These calculated values have been blurred a little, so none is exact.

The approximate HSE Eb for neutral pair from neutral constituents (> 0 is attractive) for F on O's site next to Y on Hf's site in HfZrO4 (Pc, an ordered alloy) is about 4.8 eV.
The approximate HSE prediction for the Eb for neutral pair from neutral constituents (> 0 is attractive) of a F-on-O substitution neighboring a vacancy on the O sublattice in rutile (titanium dioxide) (remark: sensitive to the host's soft mode) is about 0.07 eV.
Entry for a Ge-on-Si substitution neighboring an O-on-N substitution in beta-silicon nitride (remark: the host may rearrange around O_N(0)): approximate HSE Eb for neutral pair from neutral constituents (> 0 is attractive) = about 0.6 eV.
The approximate HSE prediction for the Eb for neutral pair from neutral constituents (> 0 is attractive) of an O-on-C substitution neighboring O in an interstitial position in 4H-silicon carbide is 4.8 eV.
The approximate HSE result for the Eb for neutral pair from neutral constituents (> 0 is attractive) of a Si-on-Hf substitution neighboring Li in an interstitial position in monoclinic hafnium oxide is 2.01 eV.
In the case of an In-on-Hf substitution neighboring H in an interstitial position in monoclinic hafnium oxide (P2_1/c), the Eb for neutral pair from neutral constituents (> 0 is attractive) from approximate HSE is about 5.3 eV.
With approximate HSE, the Eb for neutral pair from neutral constituents (> 0 is attractive) for Fe on Ga's site next to a vacancy of N in wurtzite GaN (P63mc) is about 1.6 eV.
The Eb for neutral pair from neutral constituents (> 0 is attractive) for a vacancy on the Si sublattice neighboring H in an interstitial position in sinoite (disilicon dinitride oxide) (remark: the host may rearrange around v_Si–H_i(0); v_Si–H_i(0) may not be converged; v_Si can rearrange into a lower defect), according to approximate HSE, is 4.50 eV.
Note that the approximate HSE Eb for neutral pair from neutral constituents (> 0 is attractive) for an O-on-F substitution neighboring an Y-on-Ca substitution in calcium fluoride (Fm-3m) is about 6.15 eV.
Approximate HSE puts the Eb for neutral pair from neutral constituents (> 0 is attractive) for a Zr-on-Ga substitution neighboring H in an interstitial position in β-gallium oxide (C2/m) at 0.44 eV.
